# ML estimates for possibly hypothetical materials (not simulated directly)

Pt5Sc3 in Cmcm by ML-DFT-r2SCAN → ε2 at 1.5 eV excluding the intraband (Drude) term 27
Al2Sr3Ge3 in Cmcm by ML-DFT-r2SCAN → ε2 at 1.5 eV excluding the intraband (Drude) term 13
PdPMgIn in F-43m by ML-DFT-r2SCAN → ε2 at 1.5 eV excluding the intraband (Drude) term 12
Sn2Zn3V2Sc in R3 by ML-DFT-r2SCAN → ε2 at 1.5 eV excluding the intraband (Drude) term 25
Co9Fe2CaGe4 in Amm2 by ML-DFT-r2SCAN → ε2 at 1.5 eV excluding the intraband (Drude) term 30
Ge4In5 in P63/mmc by ML-DFT-r2SCAN → ε2 at 1.5 eV excluding the intraband (Drude) term 47
NiFe24Al6TmGe4 in R3 by ML-DFT-r2SCAN → ε2 at 1.5 eV excluding the intraband (Drude) term 26
YPtH in Cmcm by ML-DFT-r2SCAN → ε2 at 1.5 eV excluding the intraband (Drude) term 17
In3Zn5Mg2 in P-4m2 by ML-DFT-r2SCAN → ε2 at 1.5 eV excluding the intraband (Drude) term 37
Pd6Sb2P in P-62m by ML-DFT-r2SCAN → ε2 at 1.5 eV excluding the intraband (Drude) term 21
CaRu2N2 in Fddd by ML-DFT-r2SCAN → ε2 at 1.5 eV excluding the intraband (Drude) term 21
WSc3N3 in Immm by ML-DFT-r2SCAN → ε2 at 1.5 eV excluding the intraband (Drude) term 15
Zr2PdMo8 in Cccm by ML-DFT-r2SCAN → ε2 at 1.5 eV excluding the intraband (Drude) term 42
CuAg4Sr5 in P4/mmm by ML-DFT-r2SCAN → ε2 at 1.5 eV excluding the intraband (Drude) term 4.6
VB6Mo22Ir6 in Pm by ML-DFT-r2SCAN → ε2 at 1.5 eV excluding the intraband (Drude) term 44
Ti18In19MoRh5 in Pm by ML-DFT-r2SCAN → ε2 at 1.5 eV excluding the intraband (Drude) term 31
Al3AuIr2Zr3 in I-4 by ML-DFT-r2SCAN → ε2 at 1.5 eV excluding the intraband (Drude) term 28
NbYGe in I4/mmm by ML-DFT-r2SCAN → ε2 at 1.5 eV excluding the intraband (Drude) term 20
AgAc4Te2 in P-6m2 by ML-r2SCAN+rVV10 → ε2 at 1.5 eV excluding the intraband (Drude) term 14
HfSn3 in Pm-3m by ML-DFT-r2SCAN → ε2 at 1.5 eV excluding the intraband (Drude) term 25
Ir8InY3 in R3m by ML-DFT-r2SCAN → ε2 at 1.5 eV excluding the intraband (Drude) term 49
Pt6RhTi2 in C2/m by ML-DFT-r2SCAN → ε2 at 1.5 eV excluding the intraband (Drude) term 42
Sn4Au3AgY2 in P-4m2 by ML-DFT-r2SCAN → ε2 at 1.5 eV excluding the intraband (Drude) term 27
Ga3RhRu2Sc3 in P-62m by ML-DFT-r2SCAN → ε2 at 1.5 eV excluding the intraband (Drude) term 21